Estimated by a model fitted to DFT

{"compound": "Fm-3m DyH2(111) on a Pm-3m CoGa(111) substrate", "method": "surrogate r²SCAN+rVV10", "interfacial work of separation [J/m2]": 2.9}
{"compound": "I4/mcm Mo5Ge3(110) on a Pm-3m YbPd(111) substrate", "method": "surrogate r²SCAN+rVV10", "interfacial work of separation [J/m2]": 3.1}
{"compound": "Pm-3m Cu3Au(110) on a Pnma NdRhO3(100) substrate", "method": "surrogate r²SCAN+rVV10", "remark": "this method failed a lab check: work of separation", "interfacial work of separation [J/m2]": 2.4}
{"compound": "Pm-3m YPt3(110) on a Pm-3m YB6(111) substrate", "method": "surrogate r²SCAN+rVV10", "interfacial work of separation [J/m2]": 3.3}
{"compound": "Fm-3m Pt(100) on a Fm-3m Na2O(110) substrate", "method": "surrogate r²SCAN+rVV10", "remark": "this method failed a lab check: work of separation", "interfacial work of separation [J/m2]": 2}
{"compound": "Al(001) on Si-ended W5Si3(110) (W5Si3 structure)", "method": "surrogate r²SCAN+rVV10", "remark": "this method has passed no lab check, and failed one on pairs that react", "interfacial work of separation [J/m2]": 2.1}
{"compound": "P-3m1 MgO2H2(0001) on a P212121 BaSiO3(001) substrate", "method": "surrogate r²SCAN+rVV10", "interfacial work of separation [J/m2]": 0.7}
{"compound": "film of Sb(0001) on CaZrO3(001)", "method": "surrogate r²SCAN+rVV10", "remark": "this method failed a lab check: a work of adhesion's change between two substrates", "interfacial work of separation [J/m2]": 0.4}
{"compound": "P4/nmm CuMnAs(100) on a P213 CoSi(100) substrate", "method": "surrogate r²SCAN+rVV10", "interfacial work of separation [J/m2]": 2.6}
{"compound": "R-3m Ti5Al2C3(0001) on a Pnnm NiSb2(010) substrate", "method": "surrogate r²SCAN+rVV10", "interfacial work of separation [J/m2]": 2.9}
{"compound": "I41md NbAs(001) on Fd-3m ScNi2(111)", "method": "surrogate r²SCAN+rVV10", "interfacial work of separation [J/m2]": 4.3}
{"compound": "Pnma Fe3C(010) on Pnma NiSi(011)", "method": "surrogate r²SCAN+rVV10", "interfacial work of separation [J/m2]": 3.5}
{"compound": "Pm-3m ScAl3(111) on a Fm-3m ScSb(100) substrate", "method": "surrogate r²SCAN+rVV10", "interfacial work of separation [J/m2]": 1.5}
{"compound": "Fm-3m PtIn2(110) on P-3m1 SiTe2(01-11)", "method": "surrogate r²SCAN+rVV10", "interfacial work of separation [J/m2]": 1}
{"compound": "I4/mmm Gd2BiO2(103) on a Pm-3m HfRu(100) substrate", "method": "surrogate r²SCAN+rVV10", "interfacial work of separation [J/m2]": 2.8}
{"compound": "I-4 Ti3Ge(110) on a P4/nmm LiOH(001) substrate", "method": "surrogate r²SCAN+rVV10", "remark": "this method failed a lab check: work of separation", "interfacial work of separation [J/m2]": 0.9}